Machine-learning estimates, not calculations

| Compound | Space group | Case | Theory | Remark | Result |
|---|---|---|---|---|---|
| 4H-SiC | - | Ga_Si–Ni_Si complex | estimated hybrid DFT (HSE06) | shallow levels aren't counted | charge-state transition level (-1/-2) referenced to the VBM 1.5 eV |
| baddeleyite-type HfO2 | - | Sc at the Hf position adjacent to vanadium at an interstitial site | ML-hybrid DFT (HSE06) | shallow levels aren't counted | charge-state transition level (+2/+1) referenced to the VBM 2.74 eV |
| zircon (ZrSiO4) | - | Zn_Zr–Co_i complex | estimated hybrid DFT (HSE06) | shallow levels aren't counted | charge-state transition level (+3/+2) referenced to the VBM 0.06 eV |
| β-Ga2O3 | C2/m | interstitial Cr next to interstitial N | ML-predicted hybrid DFT (HSE06) | shallow levels aren't counted | charge-state transition level (+3/+2) referenced to the VBM 1.24 eV |
| corundum (Al2O3) | - | Sn_Al–Ti_Al complex | surrogate hybrid DFT (HSE06) | shallow levels aren't counted | charge-state transition level (0/-1) referenced to the VBM 5.76 eV |
| wurtzite GaN | P63mc | Be on Ga's site next to Nb on Ga's site | ML-estimated hybrid DFT (HSE06) | shallow levels aren't counted | charge-state transition level (+1/0) referenced to the VBM 2.56 eV |
| diamond cubic Si | Fd-3m | Al on Si's site next to Au on Si's site | estimated hybrid DFT (HSE06) | shallow levels aren't counted | charge-state transition level (-1/-2) referenced to the VBM 1.09 eV |
| monoclinic Hf1 O4 Zr1 | Pc | Re_Zr–Be_i complex, atomically ordered alloy | ML-predicted hybrid DFT (HSE06) | shallow levels aren't counted | charge-state transition level (-1/-2) referenced to the VBM 4.84 eV |
| MgO | Fm-3m | Na on Mg's site next to interstitial F | ML-estimated hybrid DFT (HSE06) | shallow levels aren't counted | charge-state transition level (+1/0) referenced to the VBM 0.12 eV |
| bixbyite In2O3 | - | As_O–B_In complex | ML-hybrid DFT (HSE06) | shallow levels aren't counted | charge-state transition level (+5/+3) referenced to the VBM 1.18 eV |
| fluorite CaF2 | - | Al_Ca–Mn_Ca complex | ML-hybrid DFT (HSE06) | shallow levels aren't counted | charge-state transition level (-1/-2) referenced to the VBM 9.01 eV |
| zinc-blende SiGe | F-43m | interstitial Co next to interstitial Ge, an ordered alloy | surrogate hybrid DFT (HSE06) | shallow levels aren't counted | charge-state transition level (+3/+1) referenced to the VBM 0 eV |